Neural-network predictions for possibly hypothetical materials:

With ML-r2SCAN+rVV10, we obtain for a R-3 CaPdF6(01-12)/6H SiC(10-10) stack (remark: this method failed a lab check) a work of separation of 3.75 J/m².
With ML-r2SCAN+rVV10, we obtain for a P4/mmm MnPt(001)/P21/c La2SiO5(100) stack (remark: this method failed a lab check) a work of separation of 1.31 J/m².
With ML-r2SCAN+rVV10, we obtain for Immm Rb2PtS2(001) on Pm-3m TlCl(110), fit 2 (remark: this method failed a lab check) a work of separation of 0.45 J/m².
With ML-r2SCAN+rVV10, we obtain for a C2/m Ni3Sn4(100)/P42/mnm ZnF2(110) stack (remark: this method failed a lab check) a work of separation of 0.89 J/m².
Calculations on a Pm-3m LaAlO3(100)/P-4m2 AlGaAs2(001) [zincblende (100)] stack with ML-r2SCAN+rVV10 (remark: this method failed a lab check) yield a work of separation of 1.52 J/m².
With ML-r2SCAN+rVV10, we obtain for a R3m NiS(10-11)/P-3m1 HfS2(0001) stack (remark: this method failed a lab check) a work of separation of 0.36 J/m².
With ML-r2SCAN+rVV10, we obtain for I4/mmm TiAl3(001) on F-43m ScNiBi(110) (remark: this method failed a lab check) a work of separation of 2.52 J/m².
With ML-r2SCAN+rVV10, we obtain for a Fm-3m Ni(111)/Fd-3m YNi2(111) stack (remark: this method failed a lab check) a work of separation of 3.81 J/m².